According to ML-r2SCAN+rVV10 shifted to the HSE06 gap, orthorhombic AgPdSbS$_{3}$ (#19) has a threshold energy for direct absorption of 10 per micrometer of 1.96 eV.
According to ML-r2SCAN+rVV10, monoclinic Ba$_{3}$Rh$_{2}$Sb$_{4}$ (#12) has an imaginary part of the interband dielectric function at 3 eV of 8.7.
According to ML-r2SCAN meta-GGA, Nb4TiZn4 (I4/m) has an imaginary part of the interband dielectric function at 3 eV of 17.5.
At the ML-r2SCAN meta-GGA level, Ni9GaAl2 (P4/mmm) shows an rms electron group velocity at E$_{F}$ of 3.62 ×10⁵ m/s.
At the ML-r2SCAN meta-GGA level, rhombohedral Al$_{2}$RuSn$_{3}$ (#166) shows a T$_{vis}$ of a 10 nm film of 17.0 %.
According to ML-r2SCAN meta-GGA, Cu12GaSn3 (Pmmm) has a formation enthalpy with spin-orbit coupling of 0.00 eV per atom.
According to ML-HSE06 hybrid DFT, orthorhombic Na$_{2}$KTaS$_{4}$ (#70) has an estimated minimum direct band gap with spin-orbit coupling of 3.60 eV.
At the ML-r2SCAN+rVV10 level, P-62m TaN(10-10) on I41/amd TbVO4(100) shows a minimum interfacial distance of 1.98 angstrom.
At the ML-r2SCAN meta-GGA level, tetragonal NiPtCu (#107) shows a lowest free-carrier plasma energy of 5.45 eV.
According to ML-r2SCAN meta-GGA, monoclinic BePt(CN)$_{4}$ (#5) has a lattice vibrational free energy at 200 K of 105.4 meV per atom.
According to ML-r2SCAN+rVV10, monoclinic LiKSiSe$_{3}$ (#12) has a splitting of the top two valence bands of 0.064 eV.
At the ML-r2SCAN meta-GGA level, orthorhombic Sr$_{9}$Mn$_{2}$FeRu$_{3}$O$_{21}$ (#72) shows an abs((N_↑ − N_↓)/(N_↑ + N_↓)) at E$_{F}$ of 69.1 %.
According to ML-r2SCAN meta-GGA, monoclinic Rb$_{2}$La$_{2}$(SeO$_{3}$)$_{3}$Cl$_{2}$ (#8) has a universal elastic anisotropy (A$_{U}$) of 1.36.
According to ML-r2SCAN meta-GGA, W7Nb5 (C2/m) has a stiffness coefficient c$_{44}$ of 93.5 GPa.
According to ML-r2SCAN meta-GGA, hexagonal Sc$_{7}$Sn$_{2}$B$_{8}$N$_{2}$ (#187) has an rms electron group velocity at E$_{F}$ of 4.27 ×10⁵ m/s.
At the ML-r2SCAN+U and HSE06 level, CuVF6 (R-3) shows a reflectance R (hν < E$_{g}$) of 0.074.
According to ML-r2SCAN+U, BaCoF5 (C2/c) has a max. atomic-sphere spin moment m$_{s}$ of 3.08 μ_B.
At the ML-r2SCAN+U and HSE06 level, tetragonal FeWMoO$_{6}$ (#102) shows a largest squared thickness coupling factor of 0.25 %.
At the ML-r2SCAN+rVV10 level, an Au (111) [Fm$\bar{3}$m]/AlInP$_{2}$ (001) [P$\bar{4}$m2] [zincblende (100)] junction, lattice match 4 shows a minimum interfacial distance of 2.47 angstrom.
According to ML-r2SCAN+U+rVV10, triclinic Na$_{3}$Tl$_{3}$Ge$_{6}$MoCl$_{27}$ (#2) has an energy offset of the next same-spin conduction band of 0.30 eV.
At the ML-r2SCAN+rVV10 level, Ba₂ScGaSe₅ (Cmc2₁) (at T = 300 K) shows a median heat-carrier speed of 1.75 km s⁻¹.
According to ML-r2SCAN meta-GGA, Ti2Si2Mo3N9 (Cmmm) has a spin polarization of the current of -4 %.
According to ML-r2SCAN meta-GGA, orthorhombic LaGaNi$_{3}$Pd$_{13}$Rh$_{3}$ (#65) has an imaginary part of the interband dielectric function at 3 eV of 12.9.
At the ML-r2SCAN meta-GGA level, hexagonal SrMg$_{7}$S$_{8}$ (#194) shows a zero-point energy (ZPE) of 41.6 meV per atom.